Estimated by a model fitted to DFT

formula & theory & remark & work of separation [J/m²] \\
\hline
C2/m Pt$_{3}$Si (11$\bar{1}$) covered by R$\bar{3}$m HgIn (01$\bar{1}$2) & surrogate r²SCAN+rVV10 & - & 2.34 \\
RuAl (110)/Sr$_{2}$TiO$_{4}$ (001) & surrogate r²SCAN+rVV10 & this method failed a lab check: a work of adhesion's change between two substrates & 0.98 \\
P4$_{2}$/nmc HfO$_{2}$ (100) covered by Imma BaPbO$_{3}$ (001) & surrogate r²SCAN+rVV10 & - & 2.21 \\
Cmmm Ta$_{5}$B$_{6}$ (010) covered by Pnma Nb$_{2}$C (100) & surrogate r²SCAN+rVV10 & - & 4.39 \\
I$\bar{4}$ BAsO$_{4}$ (100) covered by Cmcm NiB (010) & surrogate r²SCAN+rVV10 & this method failed a lab check: work of separation & 0.47 \\
CuZn(110) on MoB(110) (α-MoB structure) & surrogate r²SCAN+rVV10 & this method has passed no lab check, and failed one on pairs that react & 3.06 \\
Ca(001) on V-ended V2AlC(0001) (211 MAX structure) & surrogate r²SCAN+rVV10 & this method has passed no lab check, and failed one on pairs that react & 2.11 \\
Pm-3m SmRh(111) on F-43m ZnTe(110) & surrogate r²SCAN+rVV10 & this method failed a lab check: work of separation & 1.76 \\
Pm$\bar{3}$m PaIr$_{3}$ (111) covered by Pnnm PtGe$_{2}$ (010) & surrogate r²SCAN+rVV10 & - & 3.02 \\
P6$_{3}$/mmc Hf (10$\bar{1}$0) covered by P$\bar{3}$m1 NiTe$_{2}$ (0001) & surrogate r²SCAN+rVV10 & - & 2.46 \\
Fm$\bar{3}$m HfO$_{2}$ (111) covered by Fm$\bar{3}$m TiC (100) & surrogate r²SCAN+rVV10 & this method failed a lab check: work of separation & 1.14 \\
P6$_{3}$/mmc K$_{3}$Bi (10$\bar{1}$0) covered by Fm$\bar{3}$m Ca (110) & surrogate r²SCAN+rVV10 & this method failed a lab check: work of separation & 0.57 \\
Pnma Ni2Ge(100) on R-3m LiPb(01-12) & surrogate r²SCAN+rVV10 & - & 1.62 \\
P6$_{3}$/mmc SrAgP (10$\bar{1}$2) covered by P2$_{1}$2$_{1}$2$_{1}$ BaGeO$_{3}$ (001) & surrogate r²SCAN+rVV10 & - & 1.14 \\
Pb (111)/NiSi (210) & surrogate r²SCAN+rVV10 & this method has passed no lab check, and failed one on pairs that react & 1.58 \\
Cmmm Ta$_{5}$B$_{6}$ (010) covered by Pm$\bar{3}$m BaNbO$_{3}$ (100) & surrogate r²SCAN+rVV10 & - & 2.55 \\
Sr (001)/ScB$_{2}$ (10$\bar{1}$1) & surrogate r²SCAN+rVV10 & this method has passed no lab check, and failed one on pairs that react & 1.62 \\
Pm-3m MgAg(100) on P6/mmm CoSn(10-10) & surrogate r²SCAN+rVV10 & - & 2.08 \\
Fm$\bar{3}$m CeO$_{2}$ (111) covered by I4/mmm In (110) & surrogate r²SCAN+rVV10 & this method failed a lab check: work of separation & 0.87 \\
Fm-3m Pd(111) on P-3m1 MgI2(0001) & surrogate r²SCAN+rVV10 & this method failed a lab check: work of separation & 0.63 \\
W (110)/YVO$_{4}$ (100) & surrogate r²SCAN+rVV10 & this method failed a lab check: a work of adhesion's change between two substrates & 1.4 \\
Cmcm ScSi (010) covered by P6/mmm TaB$_{2}$ (10$\bar{1}$1) & surrogate r²SCAN+rVV10 & - & 2.21 \\
P2$_{1}$3 RuSi (110) covered by Fm$\bar{3}$m NiSi$_{2}$ (110) & surrogate r²SCAN+rVV10 & this method failed a lab check: work of separation & 3.3 \\
I4$_{1}$md NbAs (001) covered by P4$_{2}$/mnm IrO$_{2}$ (101) & surrogate r²SCAN+rVV10 & - & 4.9 \\
R$\bar{3}$ CaPtF$_{6}$ (01$\bar{1}$2) covered by R$\bar{3}$ CaPdF$_{6}$ (01$\bar{1}$2) & surrogate r²SCAN+rVV10 & - & 0.88 \\
Fm$\bar{3}$m PaAs (100) covered by Pm$\bar{3}$m ScPt$_{3}$ (100) & surrogate r²SCAN+rVV10 & - & 3.86 \\
Cmcm TiSi2(010) on Fm-3m La(110) & surrogate r²SCAN+rVV10 & - & 3.08 \\
Pm-3m LuMg(100) on Pm-3m SrHg(100) & surrogate r²SCAN+rVV10 & - & 2.24 \\
I4/mmm Ba$_{2}$ZrS$_{4}$ (001) covered by P4$_{2}$/mnm Bi$_{2}$MgO$_{6}$ (100) & surrogate r²SCAN+rVV10 & - & 1.73 \\
Pnma SnS (100) covered by P6$_{3}$/mmc Li$_{3}$As (10$\bar{1}$0) & surrogate r²SCAN+rVV10 & - & 0.47 \\
Pm$\bar{3}$m ZrIr$_{3}$ (110) covered by P4/mmm TaRu (101) & surrogate r²SCAN+rVV10 & - & 5.42 \\
Ni (001)/TaB (111) & surrogate r²SCAN+rVV10 & this method has passed no lab check, and failed one on pairs that react & 4.68 \\